Machine-learning estimates, not calculations

ML-r²SCAN+rVV10 predicts that I41/a CaMoO4(112) on R-3c ZnCO3(10-14) has a work of separation of 0.6 J/m².

ML-r²SCAN+rVV10 predicts that the hexagonal Os(10-11)/TaN(10-11) [P-62m] interface has a work of separation of 4.5 J/m².